Approximate values: calculated results with some random noise added.

According to approximate HSE06 hybrid DFT, the migration barrier (within the (0 0 1) plane) for Siᵢ migration in AlN (net charge +4) (remark: r2SCAN's barrier changed by +0.40 eV from the smaller supercell to the larger, so it may not be converged in the cell's size) equals 2.4 eV.
For 1L-Mo₀.₅W₀.₅S₂/1L-GeI₂ (remark: this method failed a lab check: barrier for holes), the hole barrier from the lower sheet into the upper at the approximate r²SCAN+rVV10 with HSE06 band edges level of theory is 0.3 eV.
Entry for InAs/GaSb on InP0.6875Sb0.3125(001): approximate HSE06+SOC electron barrier from the first layer into the second = 0.90 eV.
The short answer is that the approximate r²SCAN+rVV10 with HSE06 band edges electron barrier for GaP (110) covered by hexagonal NbN (101̄0) (remark: this method failed a lab check: a barrier's change between two metals on one substrate) is about 0.0 eV.
The approximate r2SCAN meta-GGA result for the segregation energy (from the interior of Ge) of selenium substituted for germanium or silicon at the interface of Ge grown on Si(110) (1.59×10¹⁴ cm⁻²) is about 0.09 eV.
Approximate HSE06 hybrid DFT migration barrier (along [1 0 0]) for Auᵢ migration in ordered ferroelectric Hf₀.₅Zr₀.₅O₂ (singly negative) (remark: In r2SCAN a form with the displaced host atom further from the guest, or the host further rearranged, lies up to 0.1 eV below the lowest compact form): 0.65 eV.
Result for I4/mmm Bi2O2Se(101) on Fm-3m Na2Se(110), approximate r²SCAN+rVV10 with HSE06 band edges level, valence offset (film less substrate): -0.2 eV.
We consider the junction between In₀.₀₆₂₅Al₀.₀₆₂₅Ga₀.₈₇₅As and GaAs grown on GaAs(001), for which the approximate HSE06+SOC electron barrier from the first layer into the second is -0.07 eV.
At the approximate r2SCAN meta-GGA level, the vacancy formation energy for diffusion of Ta-site Co via Ta vacancies in bcc Ta is 2.97 eV.
For a system consisting of Sb migration by the interstitial mechanism in Y2O3 (Ia-3, bixbyite, charge +5) (remark: r2SCAN's barrier changed by -0.42 eV from the smaller supercell to the larger, so it may not be converged in the cell's size; In r2SCAN a form with the displaced host atom further from the guest, or the host further rearranged, lies up to 0.3 eV below the lowest compact form), the approximate HSE06 hybrid DFT migration barrier (in all three dimensions) is 2.25 eV.
The approximate r2SCAN meta-GGA result for the binding energy (positive if they attract) (Ca_Ga(-1) + Hf_Ga(+1) → Ca_Ga–Hf_Ga(0)) of a substitutional Ca impurity at the Ga site neighboring a substitutional Hf impurity at the Ga site (Ca_{Ga}–Hf_{Ga}) in β-Ga₂O₃ (C2/m) is about 0.54 eV.
For reference, the approximate r²SCAN+rVV10 with HSE06 band edges valence offset (film less substrate) for the SiC₂N₄ (111)/GaPO₄ (0001) interface is about 1.68 eV.
In the approximate HSE06 hybrid DFT description of a substitutional Zr impurity at the Hf site neighboring a native O interstitial (Zr_{Hf}–Oᵢ) in monoclinic HfO₂, the transition level above valence band (+2/0) is 1.06 eV.
For Se in a void of the film (site 1, with 2 Ti, 3 Ge and 2 Si as neighbours) at a contact of amorphous Ti0.50(Si,Ge)0.50 on Si0.5Ge0.5, sample 21, approximate r²SCAN (VASP, relaxed) gives the shift of the electron barrier as 0.14 eV.
